Surrogate-model predictions

{"formula": "wurtzite ZnO", "sg": "P63mc", "case": "first-neighbour pair formed by Na occupying one Zn site and Na on the Zn sublattice", "xc": "ML-predicted HSE06", "complex binding energy for total charge -1 [eV]": -0.07}
{"formula": "hafnon, HfSiO4", "case": "carbon atom occupying a silicon site next to scandium substituting for silicon", "xc": "ML-HSE06", "binding energy of the complex formed via C_Si(0) + Sc_Si(-1) → C_Si–Sc_Si(-1) [eV]": 0.44}
{"formula": "SiGe, ordered as zinc blende (the real alloy is random)", "case": "P replacing a Ge atom paired with Sn at a Si site", "xc": "ML-predicted HSE06", "remark": "shallow levels aren't counted", "+1/0 level relative to the VBM [eV]": 1}
{"formula": "Hf0.5Zr0.5O2 in hafnia's polar orthorhombic form, with Hf and Zr in alternate (001) planes", "case": "Ca on the Hf sublattice paired with a single Sc atom replacing Hf at nearest-neighbour distance", "xc": "ML-predicted HSE06", "remark": "shallow levels aren't counted", "ε(+1/0) above the valence band maximum [eV]": 0.7}